Task: estimate the ML-r²SCAN shifted to the HSE06 gap+SOC result for BaMg2Sn2O7 (I4/mmm).
Answer: direct-transition absorption onset at α = 1 × 10⁴ cm⁻¹ 3.95 eV

Task: estimate the ML-r²SCAN+U shifted to the HSE06 gap result for AgHf2VF11 (C2/m).
Answer: direct-transition absorption onset at α = 1 × 10⁴ cm⁻¹ 4.00 eV

Task: estimate the ML-r²SCAN shifted to the HSE06 gap result for LaZnBi5O10 (P21/c).
Answer: direct-transition absorption onset at α = 1 × 10⁴ cm⁻¹ 3.44 eV

Task: estimate the ML-r²SCAN+rVV10 shifted to the HSE06 gap result for CaN2Br2 (C2/m).
Answer: direct-transition absorption onset at α = 1 × 10⁴ cm⁻¹ 6.63 eV